Surrogate-model predictions

formula; symmetry; system; method; result
SiC; F-43m; As_C–V_C pair in charge state +1, 3C; ML-predicted HSE06; activation energy for migration 5.76 eV
monoclinic HfO2; -; mobile interstitial Co carrying total charge +3; ML-estimated r2SCAN; migration barrier 3.69 eV